Throughout this document, values are a machine-learned model's estimates of what the named functional would produce, not calculations or measurements. Some random noise has been added.

The ML-r2SCAN prediction for the segregation energy (best interface site versus semiconductor bulk, negative values favour pile-up) of interstitial Hf at the interface between amorphous TiO₂ and Ge(001) (remark: an idealized interface; a learned potential made the glass) is -5.2 eV.
Result for Al occupying one Si site at an interface site in the Hf₂Ga/SiGe(001) stack (remark: an idealized interface), ML-r2SCAN level, dopant segregation energy: -0.7 eV.
As for Ir(001) on RuB₂(110) with O at 12.5 atoms per nm² trapped beneath the film (remark: this method has passed no lab check, and failed one on pairs that react), the relaxed work of separation (impurity left on the energetically preferred surface) with ML-r2SCAN+rVV10 comes out at about 0.86 J/m2.
For an interface between CrGe and Si(111) containing Co at an interstitial site (remark: an idealized interface), we find the ML-r2SCAN interfacial segregation energy to be about -2.3 eV.
What does ML-r2SCAN give for the solute segregation energy (energy with the dopant at its preferred interface site less that with it in the semiconductor) of Mg occupying one Si site at the plane of contact between amorphous Al₀.₉Mg₀.₁O₁.₄₅ and SiGe(001) (remark: an idealized interface; a learned potential made the glass)? about -0.6 eV.
As for the S-on-Si substitution at an interface site in the PdGa₅/Si(001) stack (remark: an idealized interface), the segregation energy (energy change on moving the dopant from inside the semiconductor to its most stable interface site) with ML-r2SCAN comes out at about -2.2 eV.
With the ML-HSE06 functional, the binding energy (isolated defects minus complex) for neutral pair from neutral constituents for the P–W complex (P<sub>Ga</sub>–W<sub>i</sub>) in beta-gallium(III) oxide (#12) works out to 0.8 eV.
Result for Mn at an interstitial site at the interface of TiIr₃ on Si(001) (remark: an idealized interface), ML-r2SCAN level, segregation energy per dopant atom: about -2.7 eV.
Evaluating the pair binding energy (> 0 is attractive) for neutral defects for a pair made of a Sr-on-Ce substitution and Cu at an interstitial site in ceria (CeO2) (Fm-3m, cubic) with ML-HSE06 gives 3.21 eV.
The ML-r2SCAN prediction for the segregation energy (final minus initial energy as the dopant leaves the semiconductor interior for the best interface site) of substitutional Al on the Si site at an interface site in the Bi/Si(001) stack (remark: an idealized interface) is -1.23 eV.
According to ML-r2SCAN+rVV10, the work of separation for a layer of Cu(001) on a substrate of N-terminated tungsten carbide-type TaN(0001) with F at 4.8 atoms per nm² sandwiched between them (remark: this method has passed no lab check, and failed one on pairs that react) equals 1.4 J/m2.
Note on the Pt_i defect at an interface site in the Os/Si(110) stack (remark: an idealized interface): best-site segregation energy with ML-r2SCAN is -2.25 eV.
ML-HSE06 predicts the interstitial trapping energy (energy before capture minus energy after, neutral charge states throughout) for an extra W atom between lattice sites added to the dopant-decorated vacancy ZnV in diamond cubic Si (Fd-3m) to be 2.69 eV.
The pairing energy for neutral defects (positive = bound) that ML-HSE06 assigns to Cl on O's site next to F on O's site in cubic Sc2O3 (Ia-3) is 0.17 eV.
When Sn on C's site next to interstitial Cl in C (Fd-3m) is treated with ML-HSE06, the E_b (positive if bound) for neutral pair from neutral constituents is 1.9 eV.
With the ML-r2SCAN functional, the dopant segregation energy (positive if the dopant prefers the semiconductor interior to every interface site) for interstitial Cu at the SiGe(110) face beneath a layer of Hf₅Si₃ (remark: an idealized interface) works out to -1.24 eV.
